Estimated by a model fitted to DFT

We ran ML-hybrid DFT (HSE06) on a nearest-neighbor C_O–As_Zr pair in monoclinic zirconium(IV) oxide [No. 14] and found that its binding energy of the complex for As_Zr (q = +1) + C_O (q = -2) ⇌ (As_Zr–C_O) (q = -1) (energy cost of separating the pair) is 2.46 eV.
When La on Hf's site next to interstitial Mn in monoclinic HfO2 [P21/c] is calculated with ML-estimated hybrid DFT (HSE06), the binding energy of the complex for neutral defects (energy cost of separating the pair) is 3.25 eV.
When a nearest-neighbor Ta_Ga–Si_Ga pair in ZB gallium monoarsenide is calculated with ML-predicted hybrid DFT (HSE06), the binding energy of the complex for neutral defects (energy cost of separating the pair) is 0.09 eV.
When a nearest-neighbor H_i–Ti_B pair in h-boron nitride is calculated with estimated hybrid DFT (HSE06), the binding energy of the complex for Fermi level at the valence band maximum (energy cost of separating the pair) is -0.19 eV.
We ran ML-estimated hybrid DFT (HSE06) on a nearest-neighbor N_i–Va_Si pair in diamond cubic elemental silicon [No. 227] and found that its binding energy of the complex for neutral defects (energy cost of separating the pair) is 2.83 eV.
We ran ML-estimated hybrid DFT (HSE06) on a nearest-neighbor Li_i–Li_i pair in alpha-quartz silicon(IV) oxide [No. 154] and found that its binding energy of the complex for neutral defects (energy cost of separating the pair) is 3.75 eV.